1. Hf7ZrNb2Fe6 [I4mm, no. 107]: ML-r2SCAN interband ε2 (2 eV) 25.5
2. Au3ZrTe4 [P-43m, no. 215]: ML-r2SCAN+rVV10 interband ε2 (2 eV) 5.72